Estimated by a model fitted to DFT

formula & space group & case & functional & migration barrier [eV] \\
\hline
SiC & No. 186 & interstitial Nb ($\mathrm{Nb_{i}}$) diffusion, 4H, 1+ charge state & surrogate DFT-r2SCAN & 2.88 \\